Task: estimate the ML-r2SCAN+rVV10 result for Re(0001)/CoSi(001) (FeSi structure) (remark: this method failed a lab check).
Answer: work of adhesion (at most twice the metal's surface energy) 4.34 J/m²

Task: estimate the ML-r2SCAN+rVV10 result for AgMg(110)/Ca-terminated CaZrO3(010) (orthorhombic perovskite structure) (remark: this method failed a lab check).
Answer: work of adhesion (at most twice the metal's surface energy) 1.02 J/m²

Task: estimate the ML-r2SCAN+rVV10 result for RuAl(110)/VN(110) (rock salt structure) (remark: this method failed a lab check).
Answer: work of adhesion (at most twice the metal's surface energy) 3.74 J/m²

Q: What does ML-r2SCAN+rVV10 give for Mo(110)/V-terminated VB2(0001) (aluminium diboride structure) (remark: this method failed a lab check)?
A: The work of adhesion (at most twice the metal's surface energy) is 6.0 J/m².

Task: estimate the ML-r2SCAN+rVV10 result for Be(0001)/S-terminated Ti2SC(0001) (211 MAX structure) (remark: this method failed a lab check).
Answer: work of adhesion (at most twice the metal's surface energy) 1.44 J/m²

Q: What does ML-r2SCAN+rVV10 give for Ir(001)/RuSi(110) (caesium chloride structure) (remark: this method failed a lab check)?
A: The work of adhesion (at most twice the metal's surface energy) is 5.2 J/m².

Q: What does ML-r2SCAN+rVV10 give for Li(110)/ZnGa2O4(001) (spinel structure) (remark: this method failed a lab check)?
A: The work of adhesion (at most twice the metal's surface energy) is 1.23 J/m².

Task: estimate the ML-r2SCAN+rVV10 result for In(101)/PbWO4(001) (scheelite structure) (remark: this method failed a lab check).
Answer: work of adhesion (at most twice the metal's surface energy) 0.399 J/m²